Bromine incorporated on the selenium sublattice (BrSe) in monoclinic RuPSe (#14) was studied in ML-DFT-HSE06 (remark: further charges may be stable), where its trap level E_t − E_v (0/-) equals 0.65 eV.